Estimated by a model fitted to DFT

film of Ho(10-10) on SrGa4(103) / ML-estimated r2SCAN+rVV10 / work of separation 2.4 J/m²